hexagonal Lu₂Ir₁₂As₇ (P6̄, No. 174) was studied in ML-r2SCAN, where its formation energy from the elements equals -0.39 eV per atom. monoclinic HfMgZr₂TiAu₈ (Pm, No. 6) was studied in ML-r2SCAN, where its bulk modulus B0 equals 142 GPa. Within ML-r2SCAN, BaHf2Nb4N10 (Amm2) is found to have an estimated band gap of 1.16 eV. monoclinic Na₂HfO₃ (C2/m, No. 12) was studied in ML-r2SCAN, where its bulk modulus B0 equals 98 GPa. KF(100) deposited on Au(100), coincidence cell 3 was studied in ML-r²SCAN+rVV10 (remark: this method failed a lab check), where its W_sep equals 0.43 J/m². monoclinic Ga₄B₂O₉ (P2₁/c, No. 14) was studied in ML-r2SCAN, where its r2SCAN high-frequency relative permittivity equals 3.33. Within ML-r2SCAN, orthorhombic Pd₉Au₂Sr₂InSb₂ (Amm2, No. 38) is found to have a formation energy from the elements of -0.57 eV per atom. P4/nmm CuMnAs(110) on R-3m Ba2NF(0001) was studied in ML-r²SCAN+rVV10 (remark: this method failed a lab check), where its W_sep equals 0.91 J/m². Within ML-HSE06, monoclinic ZrIrGe (P2₁/m, No. 11) is found to have an estimated band gap of 0.00 eV. Within ML-r2SCAN, monoclinic La₃Cu₄Zn₂ (C2/m, No. 12) is found to have a G of 14.3 GPa. Within ML-r²SCAN+rVV10, Cr(110) bonded to CoSi(110) (FeSi type) (remark: this method failed a lab check) is found to have a W_sep of 3.96 J/m². Within ML-HSE06 + SOC, In0.5625Ga0.4375As/Cd0.5625Mg0.4375S0.5625Se0.4375 on In0.5Al0.5As(001) (remark: this method failed a lab check) is found to have a VBO (first layer relative to the second layer) of 1.48 eV.